* SrNi2Al3 (P6/mmm, hexagonal), (10-10) surface plane: ML-r2SCAN meta-GGA r²SCAN ΔE_ads(O) -2.38 eV
* MnN7 (Fm-3m), (111) surface: an ML model of the study of adsorption in HSE06+D4 (starting from r2SCAN's structures) HSE06+D4 adsorption energy of hydrogen -0.49 eV
* Ca3MnIn4 (Cmmm, orthorhombic), (131) surface plane: ML-RPBE DFT (RPBE) adsorption energy for N* -0.13 eV
* ZnBeTe2 (I-42d, tetragonal), (102) surface plane: an ML model of the study of adsorption in HSE06+D4 (starting from r2SCAN+rVV10's structures) HSE06+D4 adsorption energy of sulfur 0.27 eV
* Au3Ni2Ga (Fd-3m), (111) surface: ML-RPBE DFT (RPBE) adsorption energy for H* -0.16 eV
* TiPd6Mg (P3m1, trigonal), (11-20) surface plane: an ML model of the study of adsorption in HSE06+D4 (starting from r2SCAN's structures) HSE06+D4 adsorption energy of oxygen -0.58 eV
* V6NiRh5 (Immm, orthorhombic), (001) surface plane: an ML model of the study of adsorption in HSE06+D4 (starting from r2SCAN's structures) HSE06+D4 adsorption energy of nitrogen -2.31 eV
* Ca2CuIn (Fmmm), (100) surface: ML-r2SCAN meta-GGA r²SCAN ΔE_ads(F) -3.04 eV
* RbBr7 (Cmcm, orthorhombic), (110) surface plane: an ML model of the study of adsorption in HSE06+D4 (starting from r2SCAN+rVV10's structures) CO adsorption energy (HSE06+D4) -0.17 eV
* MgCoSb (Pnma, orthorhombic), (210) surface plane: ML-RPBE DFT (RPBE) adsorption energy for N* 0.09 eV
* FeHf3N2 (P6_3/mmc, hexagonal), (20-21) surface plane: ML-RPBE DFT (RPBE) adsorption energy for N* -2.21 eV
* Ni2HfMg (Fm-3m), (110) surface: ML-RPBE OH adsorption energy using the revised PBE functional of Hammer, Hansen and Nørskov -1.40 eV
* Re2VTa2 (I4/mmm, tetragonal), (001) surface plane: ML-r2SCAN meta-GGA r²SCAN ΔE_ads(F) -2.18 eV
* BaCaMg2Ga2Ge4 (P4mm, tetragonal), (113) surface plane: an ML model of the study of adsorption in HSE06 (starting from r2SCAN's structures) energy of hydrogen adsorption with the Heyd–Scuseria–Ernzerhof (HSE06) functional -0.32 eV
* Ta7Se2S (Cm, monoclinic), (010) surface plane: ML-RPBE DFT (RPBE) adsorption energy for H* -0.79 eV
* ScFe2Ge3Ru2 (Pm, monoclinic), (001) surface plane: an ML model of the study of adsorption in HSE06+D4 (starting from r2SCAN's structures) HSE06+D4 adsorption energy of hydrogen -0.69 eV